Approximate values from a learned model for real and hypothetical materials (not first-principles results).

[ML-r2SCAN] Gd2Lu4Zr6Se6O15 (No. 4): effective mass of a hole (m*h) = 0.95 m_0